Machine-learning estimates, not calculations

Task: estimate the ML-predicted r2SCAN result for substitutional Ba on the Si sublattice diffusing with a Si vacancy in the -2 charge state in 4H-SiC.
Answer: migration barrier 3.84 eV